the Fe (110)/single-layer ZrSe2 contact was studied in ML-r2SCAN+rVV10, where its unrelaxed work of separation W_sep equals 1.6 J/m².

Within ML-r2SCAN+rVV10, Na2ZnCl4 [#62] is found to have a modulus of rigidity of 9 GPa.

Within ML-DFT-r2SCAN, SnPa2F11 [#38] is found to have a ħω_p of 0.5 eV.

SrGa2As2 [#10] was studied in ML-DFT-r2SCAN, where its r2SCAN-BTE orientationally averaged lattice thermal conductivity at room temperature in the isotopically pure limit equals 5 W/(m·K).

Within ML-DFT-r2SCAN, neutral V_Sn in FeCo4Sn5Ru3 [#62] (Sn-rich) is found to have an E_form of 1.8 eV.

Within ML-DFT-r2SCAN, a neutral Ti vacancy in TiTeO4 [Pna21] (Ti-rich) is found to have an E_form of 13.0 eV.

Within ML-r2SCAN+rVV10, ZnInOF3 [#38] is found to have an estimated bandgap of 2.1 eV.

The (0001) surface of PbB12H12 [P31c] (from the bulk band edges) was studied in ML-DFT-r2SCAN, where its VBM depth below vacuum equals 6.9 eV.

Within ML-r2SCAN+rVV10, the (121) surface of KNa3Cu2P2 [Pm] is found to have a VBM depth below vacuum of 2.8 eV.

MgAl4O7 [#62] was studied in ML-DFT-HSE06, where its estimated bandgap equals 5.8 eV.

Within ML-r2SCAN+rVV10, the (010) SrRh(CN)4·5H2O surface [#12] (from the bulk band edges) is found to have a VBM depth below vacuum of 5.9 eV.

Within ML-r2SCAN with HSE06 band edges, Mo3Ge on CdS(10-10) (remark: this method failed a lab check) is found to have a Schottky barrier to the conduction band of 0.2 eV.

amorphous Al1O1.29N0.14 on monolayer WS2 was studied in ML-r2SCAN with hybrid band edges (remark: a learned potential made the glass; this method failed a lab check), where its band offset CBM(insulator) − CBM(semiconductor) equals 1.7 eV.

the (231) Mg4Tl surface [#87] was studied in ML-DFT-r2SCAN, where its E_vac − E_F equals 3.7 eV.

F-43m ZnSe(110) on P4/nmm BiOBr(001) was studied in ML-r2SCAN+rVV10 with HSE06 band edges, where its band offset VBM(film) − VBM(substrate) equals 1.8 eV.

Within ML-DFT-r2SCAN, the (010) Zr6InAu2 surface [#69] is found to have an E_vac − E_F of 3.9 eV.

Within ML-DFT-r2SCAN, VNbO5 [#9] is found to have an estimated bandgap of 2.4 eV.

the Ga (010)/single-layer GeS contact was studied in ML-r2SCAN+rVV10 with HSE06 band edges (remark: this method failed a lab check), where its Schottky barrier to the conduction band equals 1.0 eV.

H_i in BS2 [#14] was studied in ML-r2SCAN+rVV10 with HSE06 band edges (remark: further charges may be stable), where its acceptor ionization energy (-/0) equals 1.6 eV.

Within ML-HSEsol, AgIn5S8 [#121] is found to have an estimated bandgap of 1.5 eV.

Pt in Rh at 450 K was studied in ML-DFT-r2SCAN, where its grain boundary segregation free energy equals -0.2 eV.

Within ML-r2SCAN+rVV10, C6H16Cl6HfAs2S2 [#14] is found to have a hole effective mass of 6 m_e.

zinc-carbon glass (33 at.% Zn and 67 at.% C, 2.176 g/cc) was studied in ML-r2SCAN+rVV10 (remark: a learned potential made the glass), where its Young's modulus E equals 157 GPa.

Within ML-r2SCAN+U, LaTi3O6 [#14] is found to have an estimated bandgap of 1.2 eV.